Formula, Symmetry, Case, Functional, Formation energy [eV]
AgCuSiGaS4, I-4, "neutral S vacancy, S-rich", ML-r2SCAN+rVV10, 2.3
orthorhombic Y4MgO6, Cmcm, "neutral missing oxygen atom, O-rich regime", ML-r2SCAN, 6.5
Bi2AlSe, Cmcm, "neutral Al vacancy, Al-rich", ML-r2SCAN, 0.9
Ba2SiO4, P21/c, "neutral Ba vacancy, Ba-rich", ML-r2SCAN+U, 9.3